Machine-learning estimates, not calculations

ML-estimated hybrid DFT (HSE06) gives the Mg-Na pair (Mg_{Ga}–Na_{Ga}) in hexagonal gallium mononitride a pair binding energy ((Mg_{Ga}–Na_{Ga})⁻² formed from Mg_{Ga}⁻¹ + Na_{Ga}⁻¹, positive means attraction) of -0.18 eV.
ML-estimated hybrid DFT (HSE06) gives the F-N pair (F_{i}–N_{i}) in m-hafnium(IV) oxide a pair binding energy ((F_{i}–N_{i})⁻⁴ formed from F_{i}⁻¹ + N_{i}⁻³, positive means attraction) of -0.1 eV.
ML-hybrid DFT (HSE06) predicts that Fe on Al's site next to N on O's site in α-Al2O3 (R-3c) has a pair binding energy (p-type limit, EF = Ev, positive means attraction) of -0.77 eV.
estimated hybrid DFT (HSE06) gives the Ca-In pair (Ca_{Zr}–In_{Zr}) in m-zirconium(IV) oxide (remark: shallow levels aren't counted) a (0/-1) acceptor level above the valence band of 0.84 eV.
estimated hybrid DFT (HSE06) gives the As-As pair (As_{Ge}–As_{Si}) in zincblende SiGe (chemically ordered alloy) a pair binding energy (neutral pair from neutral constituents, positive means attraction) of 0.44 eV.
ML-predicted hybrid DFT (HSE06) gives the Re-Na pair (Re_{Si}–Na_{i}) in 4H-carborundum a pair binding energy ((Re_{Si}–Na_{i})⁺² formed from Re_{Si}⁺¹ + Na_{i}⁺¹, positive means attraction) of -0.1 eV.
estimated hybrid DFT (HSE06) gives the F-Na pair (F_{N}–Na_{B}) in cubic boron nitride a pair binding energy ((F_{N}–Na_{B})⁺¹ formed from F_{N}⁺² + Na_{B}⁻¹, positive means attraction) of 4.05 eV.
surrogate DFT (r2SCAN) gives Lu migration by the vacancy mechanism in Si (Fd-3m) (diamond-cubic, on Si's site, paired with a vacancy of Si, charge -2) a migration barrier of 2.38 eV.
ML-hybrid DFT (HSE06) predicts that migration of the Mn interstitial in germanium(IV) oxide (P42/mnm, #136) (rutile, +2 charge state) has a migration barrier of 0.48 eV.
ML-estimated DFT (r2SCAN) gives migration of the vanadium interstitial in lanthanum aluminium oxide (R-3c, #167) (rhombohedral, +2 charge state) a migration barrier of 1.95 eV.
ML-hybrid DFT (HSE06) gives the C-C pair (C_{La}–C_{La}) in hexagonal lanthanum sesquioxide (P-3m1, #164) a pair binding energy ((C_{La}–C_{La})⁰ formed from C_{La}⁻¹ + C_{La}⁺¹, positive means attraction) of 2.23 eV.
surrogate hybrid DFT (HSE06) predicts that the Be-Ta pair (Be_{W}–Ta_{W}) in 2H-tungsten(IV) selenide has a pair binding energy (neutral pair from neutral constituents, positive means attraction) of 0.59 eV.
ML-hybrid DFT (HSE06) predicts that Be on Mg's site next to Ga on O's site in MgO (Fm-3m) (remark: shallow levels aren't counted) has a (+3/+1) transition level above the valence band of 2.57 eV.
ML-hybrid DFT (HSE06) gives Ti on Ga's site next to interstitial Mn in beta-Ga2O3 (C2/m) a pair binding energy (n-type limit, EF = Ec, positive means attraction) of 0.2 eV.
ML-predicted hybrid DFT (HSE06) gives the N-O pair (N_{F}–O_{F}) in α-calcium difluoride a pair binding energy (neutral pair from neutral constituents, positive means attraction) of 1.64 eV.
estimated DFT (r2SCAN) gives Si migration by the interstitial mechanism in ZnTe (F-43m) (zinc-blende, charge +4) a migration barrier of 1.35 eV.